formula & symmetry & case & method & remark & result \\
\hline
C1 Pd2 & Fd-3m & - & ML-DFT-r2SCAN & - & sunlight absorbed by an opaque piece 40 % \\
MgNiP & P4/nmm & - & ML-DFT-r2SCAN & - & lead of parallel spins over the best other order 2 meV per magnetic atom \\
Ba5 Mn4 O21 Y8 & I4/m & - & ML-r2SCAN+U & - & vibrational free energy (200 K) 37 meV/atom \\
Au6 Ge1 Mo1 S8 & P6$_{3}$mc & at 300 kelvin & ML-DFT-r2SCAN & - & isochoric heat capacity 1.6 MJ/(m³ K) \\
ZrO2-terminated BaZrO$_{3}$(001) (cubic perovskite structure) with a Cd(0001) overlayer & - & - & ML-r2SCAN+rVV10 & this method failed a lab check & contact angle 62 degrees \\
Rb3Ga2F9 & P63/mmc & - & ML-DFT-r2SCAN & - & mean longitudinal polar phonon 31 meV \\
Cu3 Hf1 Ru4 Sb4 & P-43m & - & ML-DFT-r2SCAN & - & size of the spin polarisation at Fermi level 7 % \\
RbVBr3 & P1 & (2-12) surface, from the bulk band edges & ML-DFT-HSE06 & - & electron affinity 1.9 eV \\